Values estimated by a neural network for possibly hypothetical materials

* hexagonal SiB2N3 (space group P-6, No. 174), temperature: 300: ML-r²SCAN direction-averaged phonon thermal conductivity of the isotopically pure crystal at 300 K from the Boltzmann transport equation with r2SCAN 173 W/m-K
* tetragonal Zn2NF (zinc nitride fluoride) (space group I4_1/amd, No. 141), (101) surface: ML-r²SCAN surface energy σ 0.80 J m⁻²